A fitted model's guesses for possibly hypothetical materials.

With ML-r²SCAN with HSE06's shift, we obtain for non-crystalline SiTaO$_{x}$ (Si:Ta = 97:3) (remark: a learned potential made the glass; this method failed a lab check) a predicted Tauc gap of 6.88 eV. Calculations on amorphous N56Si19Hf18Ti7 oxide with ML-r²SCAN with HSE06's shift (remark: a learned potential made the glass; this method failed a lab check) yield a predicted Tauc gap of 4.27 eV. Calculations on non-crystalline BSiCaO$_{x}$ (B:Si:Ca = 70:19:11) with ML-r²SCAN with HSE06's shift (remark: a learned potential made the glass; this method failed a lab check) yield a predicted Tauc gap of 7.37 eV. With ML-r²SCAN with HSE06's shift, we obtain for non-crystalline NbSiZrO$_{x}$ (Nb:Si:Zr = 67:19:14) (remark: a learned potential made the glass; this method failed a lab check) a predicted Tauc gap of 4.31 eV. Calculations on non-crystalline Si-Al-O-N (cation ratio Si:Al = 55:45, N/(N+O) = 0.71) with ML-r²SCAN with HSE06's shift (remark: a learned potential made the glass; this method failed a lab check) yield a predicted Tauc gap of 4.72 eV. Calculations on non-crystalline Ge–Sb–Se–S (47 at.% Ge, 7 at.% Sb, 43 at.% Se and 3 at.% S) with ML-r²SCAN with HSE06's shift (remark: a learned potential made the glass; this method failed a lab check) yield a predicted Tauc gap of 0.72 eV. With ML-r²SCAN with HSE06's shift, we obtain for non-crystalline TaMgTiNbO$_{x}$ (Ta:Mg:Ti:Nb = 53:22:20:5) (remark: a learned potential made the glass; this method failed a lab check) a predicted Tauc gap of 4.41 eV. Calculations on non-crystalline AsTe (atomic ratio As:Te = 25:75) with ML-r²SCAN with HSE06's shift (remark: a learned potential made the glass; this method failed a lab check) yield a predicted Tauc gap of 0.62 eV. Calculations on non-crystalline NbLaO$_{x}$ (Nb:La = 52:48) with ML-r²SCAN with HSE06's shift (remark: a learned potential made the glass; this method failed a lab check) yield a predicted Tauc gap of 4.60 eV. Calculations on non-crystalline Ge–As–Sb (20 at.% Ge, 21 at.% As and 59 at.% Sb) with ML-r²SCAN with HSE06's shift (remark: a learned potential made the glass; this method failed a lab check) yield a predicted Tauc gap of 0.27 eV. Calculations on non-crystalline AlZrYBaO$_{x}$ (Al:Zr:Y:Ba = 52:22:19:7) with ML-r²SCAN with HSE06's shift (remark: a learned potential made the glass; this method failed a lab check) yield a predicted Tauc gap of 5.57 eV. With ML-r²SCAN with HSE06's shift, we obtain for non-crystalline Ge–Sb–Te (42 at.% Ge, 5 at.% Sb and 53 at.% Te) (remark: a learned potential made the glass; this method failed a lab check) a predicted Tauc gap of 0.38 eV.